crystal & symmetry & system & method & remark & result \\
\hline
orthorhombic PtGe (011)/trigonal Ba3MgNb2O9 (11-20) & - & - & ML-r2SCAN+rVV10 with HSE06 band edges & this method failed a lab check & electron barrier 0.5 eV \\
K3LiP2O7 & C2221, orthorhombic & neutral vacancy on the K sublattice (V_K), under potassium-rich conditions & ML-r2SCAN & - & formation energy 5.1 eV \\
CuTaO3F & P-1, triclinic & (102) surface & ML-r2SCAN+U & - & ionization potential 7.4 eV \\
BPO4 & I-4 & (100) surface, from the bulk band edges & ML-r2SCAN & - & ionization potential 10.9 eV \\
amorphous Te0.67Ta0.18Zr0.12La0.03O2.08 & - & - & ML-r2SCAN+rVV10 & a learned potential made the glass & density 5.9 g/cm³ \\
Li10N3Cl & P-6m2 & (11-22) surface & ML-r2SCAN+D4 & - & ionization potential 2.8 eV \\
LaAu2Zn9 & R-3m, rhombohedral & (10-11) surface & ML-r2SCAN & - & work function 4.1 eV \\
GeBPO5 & P-1, triclinic & - & ML-r2SCAN+rVV10 & - & predicted band gap 4.3 eV \\
Y3ScSe6 & F-43m, cubic & - & ML-r2SCAN & - & mean lattice thermal conductivity with one isotope of each element at 300 K by the Boltzmann equation in r2SCAN 2.7 W/(m K) \\
Ca2SiO4 & P21/c, monoclinic & interstitial H atom (H_i), under the most favorable growth conditions for the defect & ML-r2SCAN with HSE06 band edges & further charges may be stable & formation energy with Fermi level in mid gap 1.4 eV \\
Sr3MnSn2S6 & Fdd2, orthorhombic & - & ML-r2SCAN & - & bulk modulus 41 GPa \\
PtTe2 monolayer on a Pd (100) electrode & - & - & ML-r2SCAN+rVV10 & - & unrelaxed work of separation 2.1 J/m² \\
Li8TaNb7O24 & R3, rhombohedral & Mg at the Li position (Mg_Li), under the most favorable growth conditions for the defect & ML-r2SCAN with HSE06 band edges & further charges may be stable & formation energy with Fermi level in mid gap -1.4 eV \\
Ti14H17N3O2 & P-1, triclinic & - & ML-HSE06 & - & predicted band gap 0.0 eV \\
Ti17CBr5N5O6 & C2/m, monoclinic & - & ML-r2SCAN & - & bulk modulus 98 GPa \\
Ca2SnPF3 & P4/nmm, tetragonal & - & ML-r2SCAN & - & bulk modulus 62 GPa \\
SrxCa1−xSnO3 (x = 0.5)–BaxCa1−xSnO3 (x = 0.5) heterointerface grown on Ba0.5Ca0.5Zr0.25Hf0.75O3(001) & - & - & an ML model of a dielectric-dependent hybrid + spin-orbit coupling & this method failed a lab check & electron barrier from the first layer into the second -0.5 eV \\
NiGeO3 & R-3, rhombohedral & interstitial H atom (H_i) & ML-r2SCAN with HSE06 band edges & further charges may be stable & transition level above valence band (+1/0) 4.1 eV \\
Y5ScN4 & P63/mmc, hexagonal & - & ML-PBEsol & - & predicted band gap 0.0 eV \\
SrTm2O4 & Pnma, orthorhombic & - & ML-r2SCAN & - & shear modulus 77 GPa \\
MgCo2B2 & Fddd & (115) surface & ML-r2SCAN & - & surface energy 2.1 J/m2 \\
NaZn2LaO4 & I-42m, tetragonal & - & ML-r2SCAN & - & static dielectric constant 16 \\
Fe4Al & Fmmm, orthorhombic & (211) surface & ML-RPBE & - & adsorption energy of C by RPBE 1.4 eV \\
SnMoS4 & I41md, tetragonal & - & ML-r2SCAN+U and HSE06 & - & static dielectric constant 14 \\
Rb3Ag(MoO3)2 & P-3m1, trigonal & - & ML-HSE06 & - & predicted band gap 2.7 eV \\
NaNbO3–KxAg1−xNbO3 (x = 0.5) heterointerface grown on Ba0.5Sr0.5TiO3(001) & - & - & an ML model of a dielectric-dependent hybrid + spin-orbit coupling & this method failed a lab check & hole barrier from the first layer into the second -0.4 eV \\
LuV2O6 & P-1, triclinic & T = 300 K & ML-r2SCAN+U & - & isotopically pure lattice thermal conductivity 5 W/(m K) \\
a-SiO2/(Be,Sr)Ox/a-HfO2 (Be:Sr = 50:50 in the interlayer) & - & - & ML-r2SCAN & a learned potential made the glass; this method failed a lab check; the HfO2 is largely crystalline & threshold shift -0.66 V \\
C17H13NO5 & P-1, triclinic & - & ML-HSE06 & - & predicted band gap 3.0 eV \\
GaN (10-10)–ZrCr2 interface & - & - & ML-r2SCAN with HSE06 band edges & this method failed a lab check & electron barrier 0.8 eV \\
YGe on O-terminated diamond(110) & - & - & ML-r2SCAN & - & interface energy -3.6 J/m² \\
amorphous Si0.52B0.25Ti0.23O1.88 & - & - & ML-r2SCAN & a learned potential made the glass & static dielectric constant 5.5 \\